Surrogate-model predictions

- baddeleyite (zirconium oxide), Ge(Zr)-Mn(i) associate: ML-predicted HSE06 (remark: shallow levels aren't counted) charge-state transition level (2+/+) referenced to the VBM 2.6 eV
- CuAu-I ordered InGaAs2 (space group P-4m2), Ta on In's site next to interstitial Li, an ordered alloy: ML-estimated HSE06 (remark: shallow levels aren't counted) charge-state transition level (2+/+) referenced to the VBM 0.22 eV
- 2H-tungsten(IV) selenide, Be(W)-H(i) associate: estimated HSE06 pairing energy (Fermi level in the middle of the gap, positive means attraction) 1.36 eV
- bixbyite indium sesquioxide (space group Ia-3), Zr(In)-C(i) associate: estimated HSE06 (remark: shallow levels aren't counted) charge-state transition level (3+/+) referenced to the VBM 1.99 eV